## HgAl2Se4 (space group I-4)
ML-r2SCAN+rVV10 shifted to the HSE06 gap results
predicted onset above band gap: 0.053 eV

## LiScBr<sub>5</sub> (space group C2/c)
ML-r2SCAN+U shifted to the HSE06 gap results
efficiency of an ideal solar cell 0.5 μm thick by direct absorption: 15.5 %